Machine-learning estimates, not calculations

Crystal & Theory & Remark & Work of separation per unit area [J m-2] \\
\hline
Pm-3m LaMg(111) on Pnma SrZnO2(001) & estimated r2SCAN+rVV10 & this method failed a lab check: work of separation & 1.5 \\
P6/mmm ScB2(0001) on Fm-3m Th(111) & estimated r2SCAN+rVV10 & - & 4.82 \\
RbCl(110)/HfSiO4(101) & estimated r2SCAN+rVV10 & - & 1.16 \\
Ir3Ge7(100)/CaHBr(001) & estimated r2SCAN+rVV10 & this method failed a lab check: work of separation & 0.27 \\